Machine-learning estimates, not calculations

Pa-3 MgTe2(110) on Fm-3m SrF2(110) / estimated r2SCAN+rVV10 / work of separation W_sep: 0.49 J/m2
Pd7Se2(100) on top of Ti(0001) / estimated r2SCAN+rVV10 / work of separation W_sep: 4.41 J/m2
NdTe(100) on top of Ti2C(100) / estimated r2SCAN+rVV10 / work of separation W_sep: 1.64 J/m2
P-4m2 AlGaAs2(001) [zincblende (100)] on Pm-3m BaSnO3(110) / estimated r2SCAN+rVV10 / work of separation W_sep: 1.11 J/m2
CoPt(001) on top of Cr3C(011) / estimated r2SCAN+rVV10 / work of separation W_sep: 4.88 J/m2
W2B(001) on top of Al(100) / estimated r2SCAN+rVV10 / work of separation W_sep: 4.69 J/m2
TiSi2(021) [Cmcm] on top of LiGa(111) / estimated r2SCAN+rVV10 / work of separation W_sep: 1.48 J/m2
NiSb2(101) on top of Mg2Si(110) / estimated r2SCAN+rVV10 (remark: this method failed a lab check: work of separation) / work of separation W_sep: 1.26 J/m2